Machine-learning estimates, not calculations

Crystal & Space group & Case & Theory & Remark & Result \\
\hline
3C-SiC & - & vacancy-assisted diffusion of substitutional Zn on C sites, charge state +2 & ML-predicted DFT-r2SCAN & - & migration barrier 5.32 eV \\
α-quartz SiO2 & - & Nb interstitial migration, charge state +3 & ML-estimated DFT-HSE06 & - & migration barrier 0.65 eV \\
monoclinic HfO2 & - & B interstitial migration, charge state +1 & estimated DFT-r2SCAN & - & migration barrier 1.28 eV \\
θ-Al2O3 & - & Lu interstitial migration, charge state +3 & ML-predicted DFT-r2SCAN & - & migration barrier 1.59 eV \\
m-ZrO2 & - & Si dopant on a Zr site paired with a W dopant on a Zr site & surrogate DFT-HSE06 & shallow levels aren't counted & transition level ε(1-/2-) measured from the VBM 4.81 eV \\
h-BN & P63/mmc & La dopant on a B site paired with a N-on-B antisite defect & ML-estimated DFT-HSE06 & - & pair binding energy (Fermi energy at the conduction band edge, positive if bound) 2.26 eV \\
β-Ga2O3 & C2/m & interstitial Co next to interstitial O & estimated DFT-HSE06 & shallow levels aren't counted & transition level ε(3+/2+) measured down from the CBM 3.58 eV \\